Machine-learning estimates, not calculations

{"compound": "MoSi₂(110) [I4/mmm]/TiRu(100) [Pm3̄m]", "method": "ML-r²SCAN+rVV10", "work per unit area to separate the interface into two free surfaces [J m⁻²]": 4.6}
{"compound": "CoSi₂(111) [Fm3̄m]/Ba₃SnO(100) [Pm3̄m]", "method": "ML-r²SCAN+rVV10", "work per unit area to separate the interface into two free surfaces [J m⁻²]": 1.9}
{"compound": "Sn(110) [I4₁/amd]/TaN(101̄1) [P6̄m2]", "method": "ML-r²SCAN+rVV10", "work per unit area to separate the interface into two free surfaces [J m⁻²]": 3}
{"compound": "Pm-3m HoHg(110) on P63mc CdSe(11-20)", "method": "ML-r²SCAN+rVV10", "remark": "this method failed a lab check: work of separation", "work per unit area to separate the interface into two free surfaces [J m⁻²]": 1.4}
{"compound": "Ag(111) [Fm3̄m]/ZrPtGe(100) [Pnma]", "method": "ML-r²SCAN+rVV10", "work per unit area to separate the interface into two free surfaces [J m⁻²]": 2.6}
{"compound": "VB(010) [Cmcm]/Ti₂C(110) [Fd3̄m]", "method": "ML-r²SCAN+rVV10", "work per unit area to separate the interface into two free surfaces [J m⁻²]": 5}
{"compound": "Ta₂C(0001) [P3̄m1]/YSi₂(103) [I4₁/amd]", "method": "ML-r²SCAN+rVV10", "work per unit area to separate the interface into two free surfaces [J m⁻²]": 3.8}
{"compound": "Ce(111) in contact with litharge-structured SnO(001)", "method": "ML-r²SCAN+rVV10", "remark": "this method failed a lab check: a work of adhesion's change between two substrates", "reversible work per unit area to separate the interface into two free surfaces [J m⁻²]": 0.9}
{"compound": "YSi₂(101̄1) [P6/mmm]/Tm(101̄1) [P6₃/mmc]", "method": "ML-r²SCAN+rVV10", "work per unit area to separate the interface into two free surfaces [J m⁻²]": 2.5}
{"compound": "Ti₅Se₄(110) [I4/m]/ScSe(100) [Fm3̄m]", "method": "ML-r²SCAN+rVV10", "work per unit area to separate the interface into two free surfaces [J m⁻²]": 0.6}
{"compound": "Pbam Ti9Se2(010) on R3m Ga3PO7(11-20)", "method": "ML-r²SCAN+rVV10", "remark": "this method failed a lab check: work of separation", "work per unit area to separate the interface into two free surfaces [J m⁻²]": 2.7}
{"compound": "P63/mmc Mo2GaC(0001) on P-3m1 TiSe2(0001)", "method": "ML-r²SCAN+rVV10", "work per unit area to separate the interface into two free surfaces [J m⁻²]": 2.4}
{"compound": "C(0001) [P6₃/mmc]/Na₂O(111) [Fm3̄m]", "method": "ML-r²SCAN+rVV10", "remark": "this method failed a lab check: work of separation", "work per unit area to separate the interface into two free surfaces [J m⁻²]": 0.3}
{"compound": "Pm-3m Ba3SnO(100) on Pnma ZrGe(110)", "method": "ML-r²SCAN+rVV10", "work per unit area to separate the interface into two free surfaces [J m⁻²]": 1.6}
{"compound": "Cu(001) in contact with rock salt-structured NbN(110)", "method": "ML-r²SCAN+rVV10", "remark": "this method has passed no lab check, and failed one on pairs that react", "reversible work per unit area to separate the interface into two free surfaces [J m⁻²]": 3}
{"compound": "YH₂(111) [Fm3̄m]/RbLaS₂(0001) [R3̄m]", "method": "ML-r²SCAN+rVV10", "remark": "this method failed a lab check: work of separation", "work per unit area to separate the interface into two free surfaces [J m⁻²]": 0.1}
{"compound": "In(110) [I4/mmm]/VH₂(110) [Fm3̄m]", "method": "ML-r²SCAN+rVV10", "work per unit area to separate the interface into two free surfaces [J m⁻²]": 1.5}
{"compound": "Ta(100) [Im3̄m]/MoSe₂(0001) [P6₃/mmc]", "method": "ML-r²SCAN+rVV10", "remark": "this method failed a lab check: work of separation", "work per unit area to separate the interface into two free surfaces [J m⁻²]": 1.8}
{"compound": "CuZn(110) on NiSi2(110) (fluorite structure)", "method": "ML-r²SCAN+rVV10", "remark": "this method has passed no lab check, and failed one on pairs that react", "reversible work per unit area to separate the interface into two free surfaces [J m⁻²]": 2.7}
{"compound": "Ba₃SiO₅(112) [I4/mcm]/Lu₂Sn₂O₇(110) [Fd3̄m]", "method": "ML-r²SCAN+rVV10", "work per unit area to separate the interface into two free surfaces [J m⁻²]": 1.2}
{"compound": "Ta₂C(101̄0) [P3̄m1]/Ti₃O(0001) [P3̄1c]", "method": "ML-r²SCAN+rVV10", "work per unit area to separate the interface into two free surfaces [J m⁻²]": 7.5}
{"compound": "YNiSb(110) [F4̄3m]/MgSe₂(110) [Pa3̄]", "method": "ML-r²SCAN+rVV10", "work per unit area to separate the interface into two free surfaces [J m⁻²]": 2.2}
{"compound": "P-421c Pd4Se(110) on Im-3m Ra(100)", "method": "ML-r²SCAN+rVV10", "work per unit area to separate the interface into two free surfaces [J m⁻²]": 2.8}
{"compound": "Ir(111) [Fm3̄m]/LiTl(110) [Pm3̄m]", "method": "ML-r²SCAN+rVV10", "work per unit area to separate the interface into two free surfaces [J m⁻²]": 3.1}
{"compound": "V₂C(110) [Pbcn]/WN(0001) [P6̄m2]", "method": "ML-r²SCAN+rVV10", "work per unit area to separate the interface into two free surfaces [J m⁻²]": 6.1}
{"compound": "Mo₅Ge₃(101) [I4/mcm]/TiO₂(101) [I4₁/amd]", "method": "ML-r²SCAN+rVV10", "remark": "this method failed a lab check: work of separation", "work per unit area to separate the interface into two free surfaces [J m⁻²]": 1.6}
{"compound": "P4/mmm NbRu(101) on Ibam V6Si5(011)", "method": "ML-r²SCAN+rVV10", "work per unit area to separate the interface into two free surfaces [J m⁻²]": 4.1}
{"compound": "Nb(110) in contact with C(111) (diamond type)", "method": "ML-r²SCAN+rVV10", "remark": "this method failed its lab check", "reversible work per unit area to separate the interface into two free surfaces [J m⁻²]": 3}
{"compound": "Sn(100) in contact with orthorhombic perovskite-structured NaTaO₃(001)", "method": "ML-r²SCAN+rVV10", "remark": "this method failed a lab check: a work of adhesion's change between two substrates", "reversible work per unit area to separate the interface into two free surfaces [J m⁻²]": 0.5}
{"compound": "ZrB₁₂(110) [Fm3̄m]/Li₂Se(110) [Fm3̄m]", "method": "ML-r²SCAN+rVV10", "remark": "this method failed a lab check: work of separation", "work per unit area to separate the interface into two free surfaces [J m⁻²]": 1.4}
{"compound": "F-43m InSb(110) on P42/mnm NiF2(110)", "method": "ML-r²SCAN+rVV10", "work per unit area to separate the interface into two free surfaces [J m⁻²]": 0.7}
{"compound": "YB₄(100) [P4/mbm]/LaRh(010) [Cmcm]", "method": "ML-r²SCAN+rVV10", "work per unit area to separate the interface into two free surfaces [J m⁻²]": 1.7}